# Learned estimates of DFT results

Compound & Symmetry & System & Functional & Result \\
\hline
BaMg2ScSn & R-3m, no. 166 & (02-27) face & ML-RPBE & H adsorption energy (RPBE) -0.64 eV \\
Fe3Ni7 & C2/m, no. 12 & (20-1) face & ML-DFT (r2SCAN) & work function φ 4.57 eV \\